Machine-learning estimates, not calculations

Crystal  Symmetry  Case  Method  Result
HfZrO4  Pc  complex formed by a Hf antisite on the Zr site and a La substitutional on Zr (HfZr–LaZr), alloy in an ordered configuration  estimated HSE06  pairing energy for (Hf_Zr-La_Zr)²⁻ from Hf_Zr⁻ + La_Zr⁻ (isolated defects minus complex) -0.02 eV
baddeleyite-type HfO2  -  complex formed by a Fe substitutional on Hf and Mn in an interstitial position (Fe_Hf–Mn_i)  surrogate HSE06  pairing energy for (Fe_Hf-Mn_i)²⁻ from Fe_Hf²⁻ + Mn_i⁰ (isolated defects minus complex) 0.75 eV
bixbyite In2O3  Ia-3  C on In's site next to interstitial O  surrogate HSE06  pairing energy for (C_In-O_i)⁺ from C_In⁺ + O_i⁰ (isolated defects minus complex) 1.26 eV
α-Al2O3  -  complex formed by a Fe substitutional on Al and C in an interstitial position (Fe_Al–C_i)  estimated HSE06  pairing energy for (Fe_Al-C_i)³⁻ from Fe_Al⁻ + C_i²⁻ (isolated defects minus complex) 0.28 eV
β-Si3N4  P63/m  complex formed by an As substitutional on N and a Zr substitutional on Si (AsN–ZrSi)  estimated HSE06  pairing energy for Fermi energy at mid-gap (isolated defects minus complex) -0.04 eV
zinc-blende ZnS  F-43m  La on Zn's site next to interstitial Mn  surrogate HSE06  pairing energy for Fermi energy at the valence band edge (isolated defects minus complex) -0.93 eV
wurtzite GaN  -  complex formed by a C substitutional on Ga and Fe in an interstitial position (C_Ga–Fe_i)  ML-predicted HSE06  pairing energy for neutral defects (isolated defects minus complex) 1.57 eV
α-SnO  P4/nmm  C on O's site next to Si on O's site  estimated HSE06  pairing energy for (C_O-Si_O)⁵⁺ from C_O⁰ + Si_O⁴⁺ + h⁺ (isolated defects minus complex) 1.96 eV
diamond cubic Si  Fd-3m  Be on Si's site next to interstitial Mn  ML-HSE06  pairing energy for neutral defects (isolated defects minus complex) 3.47 eV
2H-MoS2  P63/mmc  Ga on Mo's site next to interstitial O  estimated HSE06  pairing energy for (Ga_Mo-O_i)⁰ from Ga_Mo⁰ + O_i⁰ (isolated defects minus complex) 0.34 eV
beta-Ga2O3  -  complex formed by a C substitutional on O and a Ge substitutional on Ga (CO–GeGa)  ML-HSE06  pairing energy for (C_O-Ge_Ga)⁵⁺ from C_O⁴⁺ + Ge_Ga⁺ (isolated defects minus complex) -1.06 eV
Ge-I  -  complex formed by substitutional Pt and Li in an interstitial position (Pt_Ge–Li_i)  ML-estimated HSE06  pairing energy for (Pt_Ge-Li_i)⁰ from Pt_Ge⁻ + Li_i⁺ (isolated defects minus complex) 0.53 eV